None of the values below was calculated or measured; each is a machine-learned estimate of what the named method would yield. Some random noise has been added.

Note that the estimated HSE06 binding energy of the complex for neutral pair from neutral constituents (energy released on pairing) for Cl on Si's site next to Hf on Si's site in diamond cubic Si (Fd-3m) is 2.23 eV.
The estimated HSE06 value of the binding energy of the complex for neutral defects (energy released on pairing) for the Ta_Si–Hᵢ complex in diamond cubic Si (#227) is 1.6 eV.
In the estimated r2SCAN description of an overlayer of Zr (0001) on AlF3 (11-20) (rhombohedral trifluoride structure) with manganese at an areal density of 5.8 nm^-2 at the buried interface (remark: not checked against measurements), the impurity-modified work of separation is about 0.6 J/m2.
With the estimated r2SCAN functional, the dopant segregation energy (best interface site relative to the semiconductor interior, negative if the interface is preferred) for lithium at an interstitial site at the interface between NiP3 (relaxed from COD 1526484) and Si (110) (remark: an idealized interface) works out to -0.78 eV.
At the estimated r2SCAN level, the relaxed work of adhesion for Sb (0001) on TiSi2 (111) (C54 structure) with an amount of boron equivalent to 1.29 ML trapped beneath the film (remark: not checked against measurements) is 0.5 J/m2.
If estimated HSE06 is used for a complex of one vacancy and one N and one S on adjoining lattice sites in Si-I (remark: all defects neutral), the resulting cumulative binding energy is about 5.84 eV.
Result for the complex formed by a Co atom occupying a Ge lattice site and a N atom occupying a Si lattice site (Co_Ge–N_Si) in zinc-blende SiGe (F-43m, ordered alloy phase), estimated HSE06 level, binding energy (positive if bound) for neutral pair from neutral constituents: 1.8 eV.
Density functional theory with estimated HSE06 puts the binding energy for neutral pair from neutral constituents (isolated defects minus complex) for Be on Zn's site next to Se on O's site in wurtzite ZnO (P63mc) at 0.4 eV.
According to estimated HSE06, the E_bind (> 0 is attractive) for neutral defects for the (Hfᵢ–Pd_Ge) defect complex in zinc-blende SiGe (atomically ordered alloy) equals 2.1 eV.
According to estimated r2SCAN+rVV10, the work of separation after relaxation for Pb (001) deposited over carbon at an areal density of 10.8 nm^-2 on TaSi2 (10-11) (C40 structure) (remark: this method has passed no lab check, and failed one on pairs that react) equals 1.1 J/m2.
Here the defect binding energy (pair and separate parts all uncharged, positive means bound) for the first-neighbour pair formed by antimony at a site normally held by Se and bismuth substituting for W in monolayer WSe2 is given by estimated HSE06 as 0.82 eV.
Estimated r2SCAN interfacial segregation energy for the Ti_i defect sitting between the Pb film and the Si (111) surface (remark: an idealized interface): -1.1 eV.
